Rough figures, taken from calculations and perturbed at random

Compound, System, Theory, Remark, Result
α-quartz SiO2, first-neighbour pair formed by C at a site normally held by O and a single O vacancy, approximate HSE06, the host may rearrange around C_O–v_O(+4); C_O–v_O(+4) may not be converged; C_O–v_O(+2) has rearranged away from the named sites; the host may rearrange around C_O–v_O(+2); a lower state of C_O–v_O(+2) may be missing; C_O–v_O(+2) may not be converged, CBM-referenced depth of ε(+4/+2) 7.7 eV
baddeleyite (ZrO2), nearest-neighbor pair of an oxygen vacancy and a vacancy on the oxygen site, approximate HSE06, -, 0/-1 thermodynamic level below the CBM 0.03 eV